README: all listed values are machine-learned estimates of what the stated method would give and should not be cited as calculations or measurements. Some random noise has been added.

Property: interstitial trapping energy (energy before capture minus energy after, neutral charge states throughout); system: diamond-cubic Ge (#227) containing a single Zn interstitial attached to a vacancy decorated with one Ga on adjacent substitutional sites; ML-estimated HSE06 value: 4.08 eV.
If you need the neutral-interstitial binding energy for the Mo_i defect bound to a single As2V defect in diamond cubic Si (Fd-3m), ML-estimated HSE06 gives about 2.5 eV.
In this work, the stepwise interstitial binding energy for the defect in diamond cubic Si (Fd-3m) made by adding the H interstitial to the vacancy-dopant cluster Ge3V (remark: all defects neutral) at the ML-estimated HSE06 level is 2.6 eV.
Question: For α-Ge containing vanadium at an interstitial site attached to a monovacancy with four Al substituted in its first shell (remark: all defects neutral), what is the interstitial trapping energy in ML-estimated HSE06? Answer: 2.7 eV.
Entry for a complex of substitutional Co on the Ge site and a Si vacancy in zinc blende Si0.5Ge0.5 (F-43m, an ordered alloy): ML-estimated HSE06 complex binding energy (neutral defects, isolated defects minus complex) = about 1.52 eV.
The value we adopt for the ML-estimated HSE06 binding energy (positive if they attract) (between neutral defects) of Au on Si's site next to Be on Si's site in diamond cubic Si (Fd-3m) is 1.02 eV.
In the case of the Sb-Y pair (Sb_Ge–Y_Ge) in zinc-blende Si0.5Ge0.5 (modeled as an ordered alloy), the binding energy (neutral defects, energy released on pairing) from ML-estimated HSE06 is 1.5 eV.
[ML-estimated HSE06] The capture energy (drop in energy on adding one neutral interstitial to the neutral cluster) for the complex formed when interstitial Ag joins the B4V complex in elemental silicon-I is 3.5 eV.
Turning to the (La_Si–Au_i) defect complex in zincblende Si0.5Ge0.5 (ordered alloy), the ML-estimated HSE06 complex binding energy (neutral pair from neutral constituents, energy cost of separating the pair) amounts to about 2.1 eV.
The table lists the ML-estimated HSE06 binding energy (> 0 is attractive) for neutral pair from neutral constituents for Be on the Si site complexed with S on the Ge site in zinc blende Si0.5Ge0.5 (#216, ordered mixed crystal) as 2.92 eV.
In the ML-estimated HSE06 description of the complex formed by a B substitutional on Si and a Br substitutional on Si in zincblende SiGe (long-range-ordered alloy), the E_bind for neutral defects (positive if bound) is about 1.2 eV.
The ML-estimated HSE06 data give the neutral-interstitial binding energy for germanium containing an interstitial N atom attached to a vacancy whose nearest neighbours include four Bi as 1.0 eV.
Note that the ML-estimated HSE06 binding energy (positive if they attract) (between neutral defects) for the chlorine-cadmium pair (ClSi–CdSi) in Si is about 2.5 eV.
Going by ML-estimated HSE06, the vacancy-dopant cluster binding energy (amount by which the neutral cluster lies below all its isolated neutral parts) for the C2Ga2V complex in diamond-cubic germanium should be about 1.2 eV.
This section concerns the C interstitial next to the Fe interstitial in zinc-blende Si$_{0.5}$Ge$_{0.5}$ (chemically ordered alloy), whose pairing energy (positive means attraction) for neutral defects in ML-estimated HSE06 is 1.51 eV.
The short answer is that the ML-estimated HSE06 binding energy Eb (positive = bound) for neutral pair from neutral constituents for the Zr–Hf complex (Zr_i–Hf_Ge) in diamond-cubic Ge is about 1.2 eV.
